Estimates from a network trained on simulations for possibly hypothetical materials.

We ran ML-r²SCAN+rVV10 with HSE06 band edges on Mg on Cu's site in Cu2CaGeTe4 in I-42m (remark: further charges may be stable) and found that its (+/0) level relative to the valence band maximum is 1.00 eV.

We ran ML-r²SCAN+rVV10 with HSE06 band edges on the rutile-type SnO2(100)/Al(111) interface and found that its n-SBH is -0.60 eV.

We ran ML-r2SCAN on orthorhombic BaAl2S4 in No. 66 and found that its predicted energy band gap is 4.19 eV.

We ran ML-r²SCAN+rVV10 on amorphous Ga0.63In0.37Ox (remark: a learned potential made the glass) and found that its formation energy relative to the pure elements is -1.92 eV/atom.

When the (111) surface of cubic Pt2Pb3Bi in No. 224 is calculated with ML-r2SCAN, the E_surf is 0.50 J/m².

We ran ML-r2SCAN on amorphous Cu0.65Al0.35 (remark: a learned potential made the glass) and found that its density ρ is 6.49 g cm⁻³.

We ran ML-RPBE on the (20-21) surface of hexagonal ZrTi6Bi6 in No. 191 and found that its energy of nitrogen adsorption with the revised Perdew–Burke–Ernzerhof (RPBE) functional is -2.19 eV.

We ran ML-r²SCAN+rVV10 on the Pb(100)–single-layer PbI2 interface and found that its work per unit area to rigidly separate the interface is 0.22 J/m².